CaAgP (space group P6_3/mmc) by ML-r2SCAN and r2SCAN+rVV10 → ε_∞ 11.7
Li4C3Sr(PO4)4 (space group Pm) by ML-HSE06, on the structure from r2SCAN+U → ε_∞ 2.39
lithium gallium ditelluride (space group R-3c) by ML-r2SCAN+rVV10 and HSE06 → ε_∞ 7.79
TaAsO4 (space group P2_1/c) by ML-r2SCAN → ε_∞ 4.46